These calculated values have been blurred a little, so none is exact

HfO2 (space group P21/c), C on interstitial sites with charge -2, monoclinic by approximate r2SCAN -> migration energy (within the (1 0 0) plane) 2.41 eV
zinc-blende SiGe, missing Ge atom, an ordered alloy by approximate HSE06 (remark: v_Ge(-2) can rearrange into a lower defect; v_Ge(-3) can rearrange into a lower defect) -> transition level above valence band (-2/-3) 1.58 eV
In0.5Ga0.5As, with In and Ga in alternate (001) planes (the real alloy is mostly random), interstitial Ge atoms in charge state +2 by approximate HSE06 -> long-range migration barrier (within the (0 0 1) plane) 1.36 eV
rock-salt MgO, complex of B on the Mg sublattice and one Ga atom in place of a host Mg atom at nearest-neighbour separation by approximate HSE06 -> binding energy evaluated at the valence band's top 0.16 eV
rhombohedral LaAlO3, +3 state of the interstitial Au atom by approximate HSE06 -> migration barrier (in all three dimensions) 3.21 eV
wurtzite GaN, C substituting for Ga next to In at a Ga site by approximate HSE06 -> +1/0 level relative to the VBM 2.96 eV
In2O3, Zn_In–V_In pair [-4], bixbyite by approximate r2SCAN (remark: The guest and the vacancy have formal charges of one sign, so they may repel, and be kept together only by the definition) -> migration barrier (in all three dimensions) 2.09 eV
Ga2O3 (space group C2/m), +1 state of the H interstitial, β-phase by approximate r2SCAN -> migration barrier (along [0 1 0]) 0.2 eV
zinc-blende GaAs (space group F-43m), Be on Ga's site next to Si on As's site by approximate HSE06 -> binding energy (positive if they attract) (between neutral defects) 0.12 eV
Hf0.5Zr0.5O2 in hafnia's polar orthorhombic form, with Hf and Zr in alternate (001) planes, Al on Zr's site next to Ta on Hf's site by approximate HSE06 -> binding energy of the -2 complex 0.25 eV
ZnTe (space group F-43m), nearest-neighbor pair of a zinc vacancy and a V_Te vacancy by approximate HSE06 -> 0/-2 level relative to the VBM 1.63 eV
monoclinic ZrO2, niobium replacing a zirconium atom paired with a hydrogen atom at an interstitial site by approximate HSE06 -> complex binding energy, Nb_Zr(-1) + H_i(-1) → Nb_Zr–H_i(-2) -0.06 eV
rutile TiO2, Co on interstitial sites [+3] by approximate r2SCAN (remark: 1 of the search's elastic bands or relaxations gave no result, which could hide a lower path; The test that the top is a first-order saddle didn't settle; At the highest saddle the closed shell isn't the lowest electronic state; If the spin changes on the way, to 2 unpaired electrons, the barrier in r2SCAN could be as low as 1.09 eV; If the spin changes on the way, to 2 unpaired electrons, the barrier in HSE06 could be as low as 0.88 eV; If the spin changes on the way, to 4 unpaired electrons, the barrier in r2SCAN in the smaller cell could be as low as 1.37 eV) -> hopping barrier for long-range diffusion (along [0 0 1]) 2.34 eV
rutile GeO2 (space group P42/mnm), single As atom replacing Ge next to a single Si atom replacing Ge by approximate HSE06 -> binding energy for all-neutral constituents -0.59 eV
BN (space group F-43m), Sb_i(-1), zinc-blende by approximate HSE06 -> migration barrier (in all three dimensions) 5.26 eV
crystalline InGaZnO4, with Ga and Zn ordered in rows, Zn_Ga substitutional defect in the first coordination shell of Li occupying one Zn site by approximate HSE06 -> binding energy when E_F lies at mid-gap -0.55 eV
zinc-blende SiC, single B atom replacing Si as a nearest neighbour of a single Al atom replacing Si by approximate HSE06 -> -1/-2 thermodynamic level (from VBM) 0.97 eV
germanium, -1 state of vacancy-assisted P on Ge sites (with V_Ge) by approximate HSE06 (remark: At the lowest form or the saddle a carrier is only weakly bound, and spreads over much of the supercell) -> migration barrier (in all three dimensions) 1.09 eV
2H-WSe2 (space group P63/mmc), 1NN complex of Mo substituting for W with the P-on-Se substitution by approximate HSE06 -> pair binding energy for a Fermi level at the valence band's top -0.07 eV
A-type La2O3, complex of a Zr_La substitution and interstitial oxygen by approximate HSE06 -> +1/-1 thermodynamic level (from VBM) 2.07 eV
α-quartz SiO2, one Zr atom in place of a host Si atom and Hf on the Si sublattice side by side by approximate HSE06 -> binding energy of the pair in charge state 0 0.03 eV
2H-MoS2, C_S substitution paired with Ta replacing a Mo atom by approximate HSE06 -> transition level above valence band (-1/-2) 0.92 eV
diamond cubic Si (space group Fd-3m), first-neighbour pair formed by Te substituting for Si and a single C interstitial by approximate HSE06 (remark: the host may rearrange around Te_Si–C_i(0)) -> pair binding energy for a Fermi level at the conduction band's bottom 1.64 eV
diamond (C), substitutional Mg on the C site and an extra C atom between lattice sites side by side by approximate HSE06 (remark: Mg_C–C_i(+2) has rearranged away from the named sites; Mg_C–C_i(+1) has rearranged away from the named sites) -> position of the +2/+1 level above the VBM 2.58 eV